Estimated by a model fitted to DFT

With estimated r2SCAN+rVV10, we obtain for HfB2 (0001) (P6/mmm) on a MgCl2 (0001) (P-3m1) substrate (remark: this method failed a lab check: work of separation) a separation work of 0.38 J/m². Calculations on P63/mmc Ti3AlC2(0001) on Pm-3m SrTiO3(100) with estimated r2SCAN+rVV10 (remark: this method failed a lab check: work of separation) yield a separation work of 3.19 J/m².